Approximate values from a learned model for possibly hypothetical materials.

When Au2GaMg3 [P4/mmm, #123] is calculated with ML-r2SCAN, the Young's modulus (Y) is 66 GPa.
We ran ML-r²SCAN+rVV10 on Cr2GeS7Sm3Te6 [P4/mmm, #123] and found that its DOS at the Fermi level is 0.163 per eV per atom.
When La2GaAgZn [P21/m] is calculated with ML-r2SCAN, the imaginary part of the dielectric constant due to interband transitions at 1.25 eV is 31.4.
We ran ML-r2SCAN on BBaInO4 [Pnma, #62] and found that its mass density is 5.56 g/cc.
We ran ML-DD-r²SCANH with spin-orbit coupling on yttrium vanadate [I-4, #82] and found that its DD-r2SCANH minimum direct gap minus fundamental gap is 0.045 eV.
We ran ML-r2SCAN on CaCdO4Pb [P2_1/c, #14] and found that its predicted derivative of the band gap with respect to ln V is -3.18 eV.
We ran ML-r²SCAN+rVV10 on Ni (001) on top of SiC (10−10) (4H structure) (remark: this method failed a lab check) and found that its work of adhesion (capped at twice the metal surface energy) is 3.81 J/m2.
We ran ML-r2SCAN on Mg2Rh4Si2B [Pmma] and found that its imaginary part of the dielectric constant due to interband transitions at 3 eV is 11.9.
We ran ML-r2SCAN on CGaZr2 [R3m, #160] and found that its longitudinal sound velocity is 6.28 km s⁻¹.
When BaF2NbO6Sb4 [F-43m, #216] is calculated with ML-r2SCAN, the A^U is 1.06.
When Sc4NbB4Sb2 [P-6m2] is calculated with ML-r2SCAN, the volume is 15.4 Å³ per atom.
We ran ML-r²SCAN+rVV10 shifted to the HSE06 gap on CsRbMoS4 [P21/m] and found that its coefficient of direct absorption for 589 nm light is 0.0 per μm.